Properties predicted by machine learning for possibly hypothetical materials (not calculations):

ML-r²SCAN predicts that a neutral N vacancy in Ru4Ta5N18 in P42/mnm (N-rich) has a ΔE$_{f}$ of -0.59 eV. ML-r2SCAN+rVV10 predicts that glassy bismuth titanium oxide (Bi$_{0.66}$Ti$_{0.34}$O$_{1.67}$) (remark: a learned potential made the glass) has a Young's modulus of 63 GPa.